Surrogate-model predictions for possibly hypothetical materials (not first-principles results):

| Crystal | Space group | Functional | Refractive index at 589 nm |
|---|---|---|---|
| Tl4HgBr6 | No. 128 | ML-r2SCAN+rVV10 shifted to the HSE06 gap | 2.47 |
| Li2LaSb3O11 | I-4 | ML-r2SCAN shifted to the HSE06 gap | 1.92 |
| Zn2LuTaO6 | P21/c | ML-r2SCAN shifted to the HSE06 gap | 2.10 |
| C17H26Ta2Se9 | No. 1 | ML-r2SCAN+rVV10 shifted to the HSE06 gap | 2.31 |
| Cs4NbTcF15 | No. 199 | ML-r2SCAN shifted to the HSE06 gap | 1.56 |
| C10H8CuN6O4S2 | No. 4 | ML-r2SCAN+rVV10 shifted to the HSE06 gap | 1.86 |
| Te9H18O5 | P21 | ML-r2SCAN+rVV10 shifted to the HSE06 gap | 2.70 |
| Ce8N4Cl3F9 | No. 72 | ML-r2SCAN+U shifted to the HSE06 gap | 2.01 |
| Rb2TcOI5 | Pnma | ML-r2SCAN+rVV10 shifted to the HSE06 gap | 2.51 |
| Tl4HgAt6 | No. 128 | ML-r2SCAN+rVV10 shifted to the HSE06 gap | 3.48 |
| InP3O9 | No. 9 | ML-r2SCAN shifted to the HSE06 gap | 1.59 |
| CsCuCl3 | No. 14 | ML-r2SCAN shifted to the HSE06 gap | 1.91 |